Predictions of a model fitted to DFT for real and hypothetical materials.

Calculations on Sr<sub>7</sub>Ag<sub>4</sub> (space group Fm-3m) with ML-r2SCAN yield a predicted bandgap of 0.00 eV.

With ML-r2SCAN, we obtain for RbSrF<sub>4</sub> (space group C2/c) an E<sub>form</sub> of -3.20 eV per atom.

With ML-r2SCAN, we obtain for As at infinite dilution in Ti (titanium) (space group P6<sub>3</sub>/mmc) a solution enthalpy referenced to the pure solute element of -1.67 eV.

Calculations on Nd<sub>3</sub>SnSi (201) (space group Cmmm) with ML-r2SCAN yield a surface formation energy of 1.03 J/m^2.

Calculations on cubic InP(110) on cubic Cu<sub>3</sub>TaS<sub>4</sub>(110) with ML-r2SCAN+rVV10 with HSE06 band edges yield a VBO (InP − Cu<sub>3</sub>TaS<sub>4</sub>) of 0.30 eV.

With an ML model of the study of adsorption in HSE06+D4 (starting from r2SCAN's structures), we obtain for Ru<sub>3</sub>Os<sub>2</sub>AuSi<sub>4</sub> (001) (space group P4/mmm) a ΔE_H* (HSE06+D4) of -0.46 eV.

With ML-r2SCAN, we obtain for BaThS<sub>3</sub> (space group Pnma) a shear modulus G of 25.1 GPa.

Calculations on the (10-2) surface of C6H4Cl2CuN2S (space group P21/m) (from the bulk band edges) with ML-r2SCAN+rVV10 yield a valence band maximum below the vacuum level of 6.02 eV.

With ML-r2SCAN, we obtain for FeCoSi<sub>2</sub> (space group P2<sub>1</sub>/m) a direction-averaged coefficient of linear thermal expansion (CLTE) at 300 K of 8.3 ppm/°C.

With ML-r2SCAN with HSE06 band edges, we obtain for F<sub>S</sub> in Mg<sub>2</sub>Ge<sub>2</sub>SSe<sub>3</sub> (space group C2) (in the growth limit that most favours this defect) (remark: further charges may be stable) a formation energy ΔE<sub>f</sub> with the Fermi level at the center of the bandgap of 1.56 eV.

Calculations on Cu at infinite dilution in C (carbon) (space group R-3m) with ML-r2SCAN+rVV10 yield a solution enthalpy referenced to the pure solute element of 6.78 eV.

With ML-r2SCAN with HSE06 band edges, we obtain for V<sub>F</sub> in Lu<sub>3</sub>O<sub>4</sub>F (space group P6<sub>3</sub>/m) (remark: further charges may be stable) a (+1/0) thermodynamic transition level above the valence band edge of 4.13 eV.